At the ML-r²SCAN+U shifted to the HSE06 gap level, MnMo(PO4)2 (P6_3/mmc) shows a direct absorption onset at α = 10 μm⁻¹ of 2.69 eV.
At the ML-r²SCAN+rVV10 level, Sb8MoW7N5O35 (Amm2) shows an E-modulus of 178 GPa.
At the ML-DFT (r2SCAN) level, Mg2(SeO3)F2 (Pnma) shows a width of the largest phonon bandgap of 92 cm^-1.
At the ML-r²SCAN+rVV10 shifted to the HSE06 gap level, KScSiSe4 (P2_12_12_1) shows an Abbe number (ν_d) of 9.6.
According to ML-DFT (r2SCAN), InGa3 (Cmmm) has a wavelength at the reflectance minimum of 592 nm.
At the ML-r²SCAN+rVV10 level, Ag(001) on NaTaO3(010) (orthorhombic perovskite structure) (remark: this method failed a lab check) shows an equilibrium contact angle of 126 deg.
At the ML-r²SCAN+rVV10 level, an orthorhombic ZrPtGe(001)/tetragonal K2MgH4(001) stack shows an interfacial dipole energy of 3.71 eV.
At the ML-DFT (r2SCAN) level, K4SrCaSi2O8 (Pbcm) shows a vibrational free energy F_vib at T = 200 K of 48.8 meV per atom.
At the ML-DFT (r2SCAN) level, Be3CdAg3As4Au (P-4m2) shows an Im ε_inter at ħω = 0.5 eV of 6.9.
According to ML-r²SCAN+rVV10, Cmcm YGe(010) on R3m InGaZnO4(11-20) has a shortest interatomic distance across the interface of 2.12 Å.
According to ML-DFT (r2SCAN), TaRu6Ga5 (Cmmm) has an Im ε_inter at ħω = 0.75 eV of 27.3.
According to ML-DFT (r2SCAN), Ba4HfNiSbAu7 (P-6) has a N(E_F) of 0.477 per eV per atom.
According to ML-DFT (r2SCAN), NaY2TiO5Cl (P4/nmm) has a Fröhlich coupling constant α for electrons of 5.2.
At the ML-r²SCAN+U level, CsMn4F12 (Im-3m) shows an Im ε_inter at ħω = 5 eV of 0.465.
At the ML-DFT (r2SCAN) level, Co2CeO6 (C2/m) shows a maximum on-site magnetic moment of 0.67 μB.
At the ML-DFT (r2SCAN) level, Nd6AuSe5 (C2/m) shows a volume of 27.2 Å3/atom.
According to ML-r²SCAN+rVV10, Cd2AsF6 (C2/m) has a visible light transmission (VLT) through a 10 nm film of 94 %.
At the ML-DFT (r2SCAN) level, the (001) surface of C9H19O5P (C2/m) shows a predicted E_g,surf of 4.86 eV.
At the ML-r²SCAN+rVV10 level, magnesium iodide (Pnma) shows an energy difference between the first and second conduction bands of 0.09 eV.
At the ML-r²SCAN+rVV10 level, YSeF (Pnma) shows an elastic constant C11 of 112 GPa.
At the ML-DFT (r2SCAN) level, MnMgS2 (I-42d) shows an effective LO phonon energy ħω_LO of 46.0 meV.
According to ML-DFT (r2SCAN), ZnIn8GaSn2 (Pm) has an Im ε_inter at ħω = 1.5 eV of 40.7.
At the ML-DFT (r2SCAN) level, Sc4Nb3Zn3InFe2Cu7 (R3m) shows a visible light transmission (VLT) through a 10 nm film of 22.5 %.
At the ML-DFT (r2SCAN) level, Na2SrZrF8 (I-4) shows an electronic polarizability volume of 11.0 Å³ per formula unit.